Machine-learning estimates, not calculations

1. HfSiO4 (I41/amd), complex of a Mg atom occupying a Hf site and Se in place of one O atom: ML-estimated HSE06 (remark: shallow levels aren't counted) thermodynamic -1/-2 level above the valence band 2.74 eV
2. ferroelectric orthorhombic HfO2, Y on the Hf sublattice as a nearest neighbour of an extra Na atom between lattice sites: surrogate HSE06 pair binding energy for a Fermi level at the conduction band's bottom 0.14 eV
3. ZnO (P63mc), 0 state of C_Zn–V_Zn pair, wurtzite: surrogate r2SCAN rate-limiting migration barrier 2.92 eV
4. α-quartz GeO2 (P3121), La on Ge's site next to Te on O's site: surrogate HSE06 (remark: shallow levels aren't counted) +3/+2 transition level relative to the CBM (downward) 4.01 eV
5. HfZrO4 (Pc), Br substituting for O and the S-on-O substitution on neighbouring sites, an ordered alloy: ML-HSE06 (remark: shallow levels aren't counted) ε(+5/+3) above the valence band maximum 1.41 eV
6. monoclinic ZrO2 (P21/c), Na_Zr-Ni_i complex: ML-HSE06 neutral-state association energy 5.68 eV
7. hexagonal La2O3, vacancy-mediated Cl_O (V_O partner) in charge state +3: surrogate r2SCAN activation energy for migration 1.39 eV
8. zinc-blende ZnS, Cl on S's site next to P on Zn's site: estimated HSE06 (remark: shallow levels aren't counted) +2/0 level relative to the VBM 1.64 eV